Surrogate-model predictions

## cubic GaP, Sr substituting for Ga beside an O_P substitution
surrogate HSE06 results
binding energy associated with O_P(+1) + Sr_Ga(-1) → O_P–Sr_Ga(0): 1.84 eV

## silicon, single Sn atom replacing Si adjacent to the Sr-on-Si substitution
ML-HSE06 results
binding energy of the pair in charge state 0: 0.4 eV

## germanium, Ge_i interstitial beside B substituting for Ge
ML-HSE06 results
energy released by the reaction B_Ge(-1) + Ge_i(+2) → B_Ge–Ge_i(+1): 1 eV

## α-Al2O3, W on Al's site next to Zn on Al's site
ML-predicted HSE06 results
binding energy of the complex formed via W_Al(0) + Zn_Al(-1) → W_Al–Zn_Al(-1): 0.08 eV